Al3Ta5 (space group No. 69), (001)-oriented surface by ML-DFT-r2SCAN => surface energy 2.35 J m⁻²
CdGe2Ho2 (space group No. 127), (310)-oriented surface by ML-DFT-r2SCAN => surface energy 1.20 J m⁻²
Ba4O8RuV (space group No. 65), (010)-oriented surface by ML-DFT-r2SCAN => surface energy 0.44 J m⁻²
Mn3O8Sb2 (space group No. 162), (0001)-oriented surface by ML-r2SCAN+U+rVV10 => surface energy 0.66 J m⁻²